Estimates for ideal, clean interfaces

According to ML-estimated r²SCAN+rVV10, hexagonal NdGa2(0001) with a fcc Cu(111) overlayer has a work of separation W_sep of 2.83 J/m^2. At the ML-estimated r²SCAN+rVV10 level, rhombohedral MoB2(10-14) with an orthorhombic Nb2C(100) overlayer shows a work of separation W_sep of 3.36 J/m^2. According to ML-estimated r²SCAN+rVV10, cubic Cs2PbCl6(111) with a monoclinic TaSe3(001) overlayer (remark: this method failed a lab check: work of separation) has a work of separation W_sep of 0.19 J/m^2. According to ML-estimated r²SCAN+rVV10, Cmcm ZrGe2(010) on R-3m Sb2Te3(0001) (remark: this method failed a lab check: work of separation) has a work of separation W_sep of 1.21 J/m^2. At the ML-estimated r²SCAN+rVV10 level, orthorhombic NbB(111) with a hexagonal Mg(0001) overlayer shows a work of separation W_sep of 2.53 J/m^2. According to ML-estimated r²SCAN+rVV10, Pnma MoGe2(001) on P4/mbm Hf3Ge2(100) has a work of separation W_sep of 3.44 J/m^2. At the ML-estimated r²SCAN+rVV10 level, trigonal Co2AlSi2(11-20) with a hexagonal Hf5Si3(10-10) overlayer shows a work of separation W_sep of 3.77 J/m^2. At the ML-estimated r²SCAN+rVV10 level, orthorhombic PdSe2(001) with a cubic PdCu3(100) overlayer (remark: this method failed a lab check: work of separation) shows a work of separation W_sep of 1.6 J/m^2. According to ML-estimated r²SCAN+rVV10, trigonal La2O3(0001) with a cubic RuSi(100) overlayer has a work of separation W_sep of 1.45 J/m^2. According to ML-estimated r²SCAN+rVV10, hexagonal CdS(11-20) with a hexagonal MgTe(10-10) overlayer has a work of separation W_sep of 0.54 J/m^2. At the ML-estimated r²SCAN+rVV10 level, I4/mmm TiAl3(001) on Pm-3m TbHg(111) shows a work of separation W_sep of 2.62 J/m^2. According to ML-estimated r²SCAN+rVV10, hexagonal Hf(10-11) with an orthorhombic Ni2Ge(100) overlayer has a work of separation W_sep of 3.91 J/m^2. According to ML-estimated r²SCAN+rVV10, I41md NbP(101) on I4/mcm Nb5Ge3(101) has a work of separation W_sep of 3.78 J/m^2. According to ML-estimated r²SCAN+rVV10, P63/mmc Ta2AlC(0001) on R-3m RbLuO2(10-14) (remark: this method failed a lab check: work of separation) has a work of separation W_sep of 0.91 J/m^2. According to ML-estimated r²SCAN+rVV10, Cu3Au(111) on Sr-ended SrSnO3(010) (orthorhombic perovskite structure) (remark: this method failed a lab check: a work of adhesion's change between two substrates) has a work of separation W_sep of 0.91 J/m^2. According to ML-estimated r²SCAN+rVV10, rhombohedral CrCl3(0001) with a cubic Si(111) overlayer has a work of separation W_sep of 0.29 J/m^2.